Rough figures, taken from calculations and perturbed at random

| Formula | System | Functional | +1/0 level relative to the VBM [eV] |
|---|---|---|---|
| baddeleyite-type HfO2 | complex of F on the O sublattice and one Lu atom in place of a host Hf atom at nearest-neighbour separation | approximate HSE06 | -0.02 |